Rough figures, taken from calculations and perturbed at random

[approximate HSE06] beta-Ga2O3 in C2/m, (Cl_O + H_i) complex: binding energy E_b (> 0 is attractive) for neutral pair from neutral constituents = 0.2 eV
[approximate HSE06] 4H-SiC, (C_Si + Mg_Si) complex: binding energy E_b (> 0 is attractive) for (C_Si–Mg_Si)[0] formed from C_Si[0] + Mg_Si[0] = 0.24 eV
[approximate HSE06] hexagonal BN, Ge diffusing interstitially, net charge 0, unpaired electrons: 2: 2D migration barrier in the (0 0 1) plane = 0.11 eV
[approximate HSE06] wurtzite AlN in P63mc, (Hf_Al + N_i) complex: (+1/0) thermodynamic transition level above the valence band edge = 1.71 eV
[approximate HSE06] zinc-blende GaAs in F-43m, (B_Ga + V_Ga) complex (remark: B_Ga–v_Ga can rearrange into a lower defect; v_Ga can rearrange into a lower defect): binding energy E_b (> 0 is attractive) for (B_Ga–V_Ga)[−3] formed from B_Ga[0] + V_Ga[−3] = -0.08 eV
[approximate r2SCAN] monoclinic HfO2, diffusion of the F_O-V_O complex, triply positive (remark: The guest and the vacancy have formal charges of one sign, so they may repel, and be kept together only by the definition): 2D migration barrier in the (1 0 0) plane = 1.67 eV
[approximate HSE06] bixbyite In2O3 in Ia-3, (H_i + O_i) complex: binding energy E_b (> 0 is attractive) for neutral pair from neutral constituents = 0.25 eV
[approximate HSE06] α-Al2O3 in R-3c, (C_O + Ca_Al) complex: (+1/−1) thermodynamic transition level above the valence band edge = 3.67 eV
[approximate HSE06] wurtzite GaN in P63mc, B on Ga's site next to interstitial N: (0/−1) thermodynamic transition level above the valence band edge = 2.05 eV
[approximate HSE06] zinc-blende SiGe in F-43m, C on Si's site next to Sb on Si's site, an ordered alloy (remark: C_Si–Sb_Si(+1) can rearrange into a lower defect; C_Si(0) can rearrange into a lower defect): binding energy E_b (> 0 is attractive) for neutral pair from neutral constituents = 0.26 eV
[approximate HSE06] α-quartz SiO2 in P3221, B on Si's site next to interstitial K (remark: the host may rearrange around B_Si–K_i(-2); some electrons of B_Si–K_i(-2) may be the host's own; the host may rearrange around K_i(-1)): binding energy E_b (> 0 is attractive) for (B_Si–K_i)[−2] formed from B_Si[−1] + K_i[−1] = -1.37 eV
[approximate HSE06] diamond (C), (N_C + O_C) complex: binding energy E_b (> 0 is attractive) for neutral pair from neutral constituents = 4.61 eV